{"formula": "YMnCr2Rh", "sg": "C2/m", "xc": "ML-r2SCAN meta-GGA", "small-sphere absorption in water over the 700–1350 nm range [μm²/μm³]": 4.60}
{"formula": "AlB4C4Li", "sg": "No. 12", "xc": "ML-r2SCAN meta-GGA", "density [g/cm³]": 2.22}
{"formula": "copper phosphide Cu3P11", "sg": "No. 8", "xc": "ML-r2SCAN meta-GGA", "maximum longitudinal piezoelectric stress coefficient [C/m²]": 0.21}
{"formula": "mercury zinc selenide HgZn4Se5", "sg": "No. 41", "xc": "ML-r²SCAN+rVV10 and r²SCAN", "hole-polaron mass m_pol [m_e]": 0.68}